Q: What does ML-r²SCAN+U give for SbNiO<sub>4</sub> (space group P-1)?
A: The elastic constant (C66) is 89 GPa.

Q: What does ML-r²SCAN give for Zn<sub>15</sub>Na<sub>3</sub>K<sub>4</sub>P<sub>3</sub>O<sub>26</sub> (space group I-4)?
A: The elastic constant (C66) is 31 GPa.

Task: estimate the ML-r²SCAN result for Ga<sub>3</sub>Ni<sub>4</sub>BaLa<sub>2</sub> (space group P-4m2).
Answer: elastic constant (C66) 13 GPa

Task: estimate the ML-r²SCAN result for Ba<sub>2</sub>As<sub>5</sub>PPd<sub>2</sub> (space group P4/mmm).
Answer: elastic constant (C66) 30 GPa

Q: What does ML-r²SCAN+rVV10 give for Y<sub>2</sub>Sc<sub>6</sub>S<sub>3</sub>Se (space group C2/m)?
A: The elastic constant (C66) is 47 GPa.

Q: What does ML-r²SCAN give for SnNi<sub>6</sub>Zr (space group P4/mmm)?
A: The elastic constant (C66) is 105 GPa.

Task: estimate the ML-r²SCAN result for BaSrCuGe<sub>2</sub>Ga (space group Fmmm).
Answer: elastic constant (C66) 35 GPa

Task: estimate the ML-r²SCAN result for YPdNb6 (space group Amm2).
Answer: elastic constant (C66) 42 GPa

Task: estimate the ML-r²SCAN result for ScZr2InAs (space group P4/mmm).
Answer: elastic constant (C66) 37 GPa

Q: What does ML-r²SCAN give for Nb<sub>3</sub>Sn<sub>3</sub>P<sub>4</sub> (space group Amm2)?
A: The elastic constant (C66) is 98 GPa.

Q: What does ML-r²SCAN give for CuLaSeO (space group P2<sub>1</sub>/c)?
A: The elastic constant (C66) is 41 GPa.

Task: estimate the ML-r²SCAN result for CaPdFeGe2 (space group I-4m2).
Answer: elastic constant (C66) 38 GPa

Q: What does ML-r²SCAN give for Al<sub>6</sub>Zn<sub>2</sub>Ca (space group P4/mmm)?
A: The elastic constant (C66) is 34 GPa.

Task: estimate the ML-r²SCAN result for Zn<sub>6</sub>BaY (space group P4/mmm).
Answer: elastic constant (C66) 22 GPa

Task: estimate the ML-r²SCAN+U result for Ca<sub>2</sub>GeO<sub>7</sub>P (space group Cm).
Answer: elastic constant (C66) 30 GPa

Task: estimate the ML-r²SCAN+U result for TiSbO<sub>4</sub> (space group Pmma).
Answer: elastic constant (C66) 68 GPa